According to ML-r²SCAN, Li10In3Zn4GaPd2As10 (space group C222) has a high-frequency dielectric constant ε_∞ (r2SCAN) of 14.6.
According to ML-HSEsol, HgIn2Te4 (space group I-4) has an optical permittivity ε_opt of 9.2.
According to ML-HSE06, gallium(III) molybdate (space group C2/c) has an optical permittivity ε_opt of 3.40.
According to ML-HSE06, CaAl2O4 (space group Pnma) has an optical permittivity ε_opt of 3.21.
At the ML-r²SCAN level, Rb2BaV4O12 (space group P4/nbm) shows a high-frequency dielectric constant ε_∞ (r2SCAN) of 3.04.
According to ML-r2SCAN and r2SCAN+rVV10, Pb2Hf2Ge11O30 (space group C2/m) has an optical permittivity ε_opt of 4.46.
At the ML-HSE06 level, PbCo2(HAsO4)(AsO4)(OH)·H2O (space group P21/m) shows an optical permittivity ε_opt of 3.37.
At the ML-HSE06 level, SrMgCoF6 (space group P-31c) shows an optical permittivity ε_opt of 2.03.
According to ML-PBEsol+U, NaEuAsS4 (space group Ama2) has an optical permittivity ε_opt of 5.95.
According to ML-r²SCAN, La2O2S (space group P-3m1) has an optical permittivity ε_opt of 4.80.
At the ML-r2SCAN and HSE06 level, Ag6MgF8 (space group R-3) shows an optical permittivity ε_opt of 3.14.
At the ML-r²SCAN level, H6C2N2O (space group P21/c) shows an optical permittivity ε_opt of 2.43.